# Surrogate-model predictions for real and hypothetical materials (not simulated directly)

When a (11-20)-oriented surface of Mg3Cu2Sb3Au2 (space group No. 164) is calculated with ML-r2SCAN, the surface energy σ is 0.7 J m-2.
We ran ML-r2SCAN with HSE06's shift on amorphous Sn62B35Ti3 oxide (remark: a learned potential made the glass; this method failed a lab check) and found that its estimated Tauc optical gap is 3.1 eV.
We ran ML-r2SCAN+rVV10 on In(101) on a LaB6(111) substrate (remark: this method failed a lab check) and found that its work of separation is 0.9 J m-2.
When LuZr2As3 (space group No. 164) is calculated with ML-r2SCAN, the G is 68 GPa.